Machine-learning estimates, not calculations

monoclinic HfO2, complex formed by the Cr interstitial and a Ba-for-Hf substitution by ML-predicted DFT-HSE06 (remark: shallow levels aren't counted) -> ε(-/0) − E_v 3.35 eV
alpha-Al2O3 (R-3c), Cu on Al's site next to interstitial O by ML-DFT-HSE06 -> pair binding energy for Cu_{Al}^{0} + O_{i}^{+} → (Cu_{Al}–O_{i})^{+} (positive = bound) 1.04 eV
4H-SiC (P63mc), Al on C's site next to Mg on Si's site by estimated DFT-HSE06 -> pair binding energy for Al_{C}^{2+} + Mg_{Si}^{+} → (Al_{C}–Mg_{Si})^{3+} (positive = bound) 2.21 eV
monoclinic ordered Hf0.5Zr0.5O2 (Pc), complex formed by a Sb-for-Hf substitution and a La-for-Zr substitution, an ordered alloy by ML-estimated DFT-HSE06 -> pair binding energy for neutral pair from neutral constituents (positive = bound) 3.81 eV
alpha-quartz SiO2, complex formed by a Sb-for-Si substitution and a C-for-O substitution by ML-estimated DFT-HSE06 (remark: shallow levels aren't counted) -> ε(-/0) − E_v 4.74 eV
hexagonal La2O3 (P-3m1), complex formed by the C interstitial and the C interstitial by estimated DFT-HSE06 (remark: shallow levels aren't counted) -> ε(2-/0) − E_v 3.82 eV
monoclinic InGaZnO4 (P2/m), complex formed by a vacancy on the O sublattice and a Ga-on-O antisite defect, an ordered alloy by estimated DFT-HSE06 -> pair binding energy for Ga_{O}^{3+} + V_{O}^{2+} → (Ga_{O}–V_{O})^{5+} (positive = bound) -0.93 eV
monoclinic ZrO2, complex formed by a W-for-Zr substitution and a N-for-O substitution by ML-DFT-HSE06 -> pair binding energy for N_{O}^{-} + W_{Zr}^{0} → (N_{O}–W_{Zr})^{-} (positive = bound) 0.2 eV